Approximate values from a learned model for possibly hypothetical materials (not first-principles results):

When amorphous SiO2/HfO2 with an oxide layer of 75% Be and 25% La is calculated with ML-r2SCAN (remark: a learned potential made the glass; this method failed a lab check; the HfO2 is largely crystalline), the threshold-voltage change (ΔV_TH) is -0.168 V. When Ba₂SrNpTiO₈ in C2/c, No. 15 is calculated with ML-r²SCAN+rVV10 (remark: without LO-TO splitting), the highest phonon wavenumber at q = 0 (without LO–TO splitting) is 799 1/cm. When the (001) surface of PtZrSb₂ in Pmma, No. 51 is calculated with ML-RPBE, the ΔE_OH* (RPBE) is 0.00 eV. When Y₂Zr₆Sb₃C₃Br₄ in P2/m, No. 10 is calculated with ML-r2SCAN, the predicted E_g is 0.00 eV. We ran ML-r2SCAN on Li₇CaFe₂Bi₂Te₄O₂₄ in P1, No. 1 and found that its m_h is 4.8 m₀. We ran ML-HSE06 on the (111) surface of InGa31O48 in P1 (from the bulk band edges) and found that its ionisation energy is 8.07 eV. When Li₂Te in C2/m, No. 12 is calculated with ML-r2SCAN, the incompressibility is 21.9 GPa. We ran ML-r2SCAN on Ca₃Al/a-Al₂O₃ (remark: a learned potential made the glass; this method failed a lab check) and found that its effective metal work function is 3.24 eV. We ran ML-r2SCAN on SrNbCuGe₇ in Pm, No. 6 and found that its predicted E_g is 0.00 eV. When NaTi6Te6SO in P4/nmm is calculated with ML-r²SCAN+rVV10, the incompressibility is 42.8 GPa. When the (0001) surface of Pb5Te6 in R-3m is calculated with an ML model of the study of adsorption in HSE06 (starting from r²SCAN+rVV10's structures), the energy of oxygen adsorption with the Heyd–Scuseria–Ernzerhof (HSE06) functional is 2.13 eV. We ran an ML model of a learned potential on amorphous La₀.₄₃Si₀.₃₆Sr₀.₂₁O₁.₅₇ and found that its mass density ρ_m is 4.74 g/cm^3. We ran ML-r2SCAN on a RhO₂/InAlAs₂(001) Schottky junction and found that its interfacial energy γ is -4.57 J/m^2. When CsDyHgTe₃ in Cmcm, No. 63 (temp. 300 K) is calculated with ML-r²SCAN+rVV10, the κ_lat without phonon-isotope scattering is 0.76 W/(m K). We ran ML-r²SCAN on a learned potential's paths on oxygen vacancy hopping in ordered Ba₀.₂₅Sr₀.₇₅TiO₃ in P2₁, No. 4 (ion charge: -2, path: the easiest) and found that its migration energy ΔE_m is 0.55 eV. We ran ML-r²SCAN+rVV10 on tetragonal BaTiO₃(210) on tetragonal CdAs₂(100) (remark: this method failed a lab check) and found that its ideal work of separation (W_sep) is 0.91 J/m^2. When fcc Pt(111) on orthorhombic CuSbS₂(001) is calculated with ML-r²SCAN+rVV10 (remark: this method failed a lab check), the ideal work of separation (W_sep) is 1.72 J/m^2. When zinc-blende AlSb(110) deposited on monoclinic Ga₂O₃(100) is calculated with ML-r²SCAN+rVV10 with HSE06 band edges, the E_v(AlSb) - E_v(Ga₂O₃) is 3.54 eV. We ran ML-r²SCAN+U on Ce(SbO4)F in P-1 (remark: without LO-TO splitting) and found that its highest phonon wavenumber at q = 0 (without LO–TO splitting) is 777 1/cm. We ran ML-r²SCAN+rVV10 on CsNdTe2 in R-3m and found that its electron effective mass m* is 0.47 m₀. When AlVSe₂O₈ in P2₁/c, No. 14 is calculated with ML-HSE06, the ε_inf is 3.31. We ran ML-r2SCAN on CdBON in P1 and found that its incompressibility is 120 GPa. We ran ML-r2SCAN on Sc₂Si₄SnMo₃Au in P2₁/c, No. 14 and found that its modulus of rigidity (G) is 84 GPa. When the (10-11) surface of YAg₆BiAu₂O₇ in R-3m, No. 166 is calculated with ML-r2SCAN, the surface energy per unit area is 0.66 J/m^2. When amorphous Sb79Sr21 oxide is calculated with ML-r2SCAN (remark: a learned potential made the glass), the predicted energy gap including band tails is 2.64 eV. We ran ML-r2SCAN on V2SmPd in Cmcm (remark: 4f levels left out) and found that its predicted E_g is 0.00 eV. When ordered Hf₀.₅Ti₀.₅Te₂ in P2/m, No. 10 is calculated with ML-r²SCAN+rVV10, the predicted E_g is 0.00 eV. We ran ML-r2SCAN on the (110) surface of BiCrO₄F in C2/m, No. 12 (from the bulk band edges) and found that its ionisation energy is 8.26 eV. When YScCCl₂ in P3m1, No. 156 (temp. 300 K) is calculated with ML-r2SCAN, the κ_lat without phonon-isotope scattering is 8.1 W/(m K). When the (0001) surface of SrCa2P2 in P-3m1 (from the bulk band edges) is calculated with ML-HSE06, the ionisation energy is 3.17 eV. When Mo2Rb(CO3)(HCO3)·2H2O in Pnma is calculated with ML-r²SCAN+rVV10, the electron effective mass m* is 7.1 m₀. We ran ML-r2SCAN on Pt₄PdMg₅ in P4/mmm, No. 123 and found that its modulus of rigidity (G) is 63 GPa.